Task: estimate the ML-r2SCAN+rVV10 result for CrNaP₂S₆ (space group C2, #5).
Answer: energy separation to the next valence band of the same spin 0.046 eV

Task: estimate the ML-r2SCAN+U result for Al₃GaMn₂O₈ (space group R-3m, #166).
Answer: energy separation to the next valence band of the same spin 0.007 eV

Q: What does ML-r2SCAN+U give for RhFeRa₃O₆ (space group R-3c, #167)?
A: The energy separation to the next valence band of the same spin is 0.001 eV.

Q: What does ML-r2SCAN+rVV10 give for GdHICl (space group P-1, #2)?
A: The energy separation to the next valence band of the same spin is 0.133 eV.

Task: estimate the ML-r2SCAN+U+rVV10 result for VCd₃Br₈ (space group R-3m, #166).
Answer: energy separation to the next valence band of the same spin 0.006 eV

Q: What does ML-r2SCAN give for Pd2RuRhF10 (space group C2)?
A: The energy separation to the next valence band of the same spin is 0.096 eV.

Q: What does ML-r2SCAN+U+rVV10 give for C₂H₆CuO₆ (space group P2₁/c, #14)?
A: The energy separation to the next valence band of the same spin is 0.003 eV.

Q: What does ML-r2SCAN+U give for CoBaO₂ (space group I-42d, #122)?
A: The energy separation to the next valence band of the same spin is 0.037 eV.

Q: What does ML-r2SCAN+U give for MnAg₂TeO₆ (space group R3, #146)?
A: The energy separation to the next valence band of the same spin is 0.011 eV.

Q: What does ML-r2SCAN+U give for W₂V₃Cs₃O₁₂ (space group P2, #3)?
A: The energy separation to the next valence band of the same spin is 0.017 eV.

Q: What does ML-r2SCAN+rVV10 give for C₁₅H₁₆INORu (space group P-1, #2)?
A: The energy separation to the next valence band of the same spin is 0.021 eV.

Task: estimate the ML-r2SCAN+U result for SrMnV2O8 (space group C2/m).
Answer: energy separation to the next valence band of the same spin 0.120 eV